Formula, Space group, System, Functional, Remark, Result
"KTaO₃/LaY₀.₅Al₀.₅O₃ heterojunction, pseudomorphic on Sr₀.₅Pb₀.₅SnO₃(001)", -, -, an ML model of a dielectric-dependent hybrid + SOC, this method failed a lab check, conduction band offset ΔEc (positive if lower in KTaO₃) 2.92 eV
"Ta₂O₅–TiO₂–ZrO₂–Y₂O₃ glass (25.5 mol% Ta₂O₅, 45.6 mol% TiO₂, 20.1 mol% ZrO₂, 8.7 mol% Y₂O₃)", -, -, ML-r²SCAN+rVV10, a learned potential made the glass, ΔE_form -3.32 eV atom⁻¹
NiPdAl₂, Fm3̄m, -, ML-r²SCAN+rVV10, -, estimated band gap 0.00 eV
amorphous Fe83Si17 oxide, -, -, ML-r²SCAN+rVV10, a learned potential made the glass, ΔE_form -2.25 eV atom⁻¹
CaMg4Pd, Pmma, -, ML-DFT (r2SCAN), -, formation energy per atom -0.31 eV atom⁻¹
C₈₅H₁₅ glass (2.482 g/cm3), -, -, ML-r²SCAN+rVV10, a learned potential made the glass, ΔE_form 0.48 eV atom⁻¹
NbIr₃/CdSe(0001) metal-semiconductor junction, -, -, ML-r²SCAN with HSE06 band edges, this method failed a lab check, Schottky barrier to the conduction band -0.29 eV
Al₀.₈₈Mg₀.₁₂O₀.₄₆N₀.₆₆ glass, -, -, ML-r²SCAN+rVV10, a learned potential made the glass, ΔE_form -2.04 eV atom⁻¹
GaBi₃, C2/m, -, ML-r²SCAN+rVV10, -, formation energy per atom 0.09 eV atom⁻¹
ordered Mg₁.₅Cd₀.₅RhCuSb₂, Pm, (121̄) slab, an ML model of the study of adsorption in HSE06+D4 (starting from r²SCAN+rVV10's structures), -, ΔE_H* (HSE06+D4) -0.46 eV
SrEuCo₂Si₄, C222, (041) slab, ML-DFT (r2SCAN), -, surface energy 1.19 J m-2
KB₄CN₃, P6₃/mmc, -, ML-DFT (r2SCAN), -, estimated band gap 1.71 eV